Compound	Space group	Theory	Result
AgRhTi2	I4/mcm	ML-r2SCAN meta-GGA	formation energy -0.34 eV per atom
amorphous Si-Y-Ti-O (cation ratio Si:Y:Ti = 36:34:30)	-	an ML model of a learned potential	density 3.91 g/cm³